- BaSc2Ga8Ge2C in P4/mmm: ML-r2SCAN σ_abs/V for a small spherical nanoparticle in water at λ = 700–1350 nm 3.69 μm²/μm³
- Tb3UO7 in Cm: ML-r2SCAN and HSE06 intensity of the strongest infrared line 1738 km/mol
- Y4Cu2GaAl in R-3m: ML-r2SCAN ε″ (interband, 2 eV) 16.7
- RbMgYH6 in Imma: ML-r2SCAN predicted smallest valence-to-conduction band separation at the same k-point 3.19 eV